Estimates only: a machine-learned model predicted what each named method would give, and no value below is a calculation or measurement. Some random noise has been added.

The sequential binding energy (energy with which the preformed neutral cluster holds one further neutral interstitial) for the Mo_i defect bound to the dopant-decorated vacancy C3V in diamond cubic silicon, according to estimated HSE06, is 3.37 eV.
Estimated HSE06 predicts the complex binding energy for neutral defects (energy cost of separating the pair) for Au on Ge's site next to vanadium on Ge's site in diamond-cubic Ge (Fd-3m) to be 0.7 eV.
For Pd incorporated on the Zn sublattice neighboring Re incorporated on the Zn sublattice (Pd_Zn–Re_Zn) in zinc selenide, the association energy (neutral pair from neutral constituents, positive means attraction) expected from estimated HSE06 is 1.41 eV.
Estimated r²SCAN predicts the best-site segregation energy (interface minus semiconductor interior) for Mg₂La on Si (111) with zinc on a host lattice site at the interface (remark: an idealized interface) to be -1.41 eV.
The binding energy of the added interstitial that estimated HSE06 assigns to an interstitial chromium atom held at the Mg2V complex in diamond-cubic Ge (Fd-3m) (remark: all defects neutral) is 1.6 eV.
We consider HfO₂ (111) (baddeleyite structure) coated with NiAl (110), with an amount of chromium equivalent to 0.12 ML at the boundary (remark: this method failed a lab check: a work of adhesion's change between two substrates), for which the estimated r²SCAN+rVV10 relaxed adhesion energy (work per area to split the interface, minimized over which surface keeps the impurity) is about 1.26 J/m2.
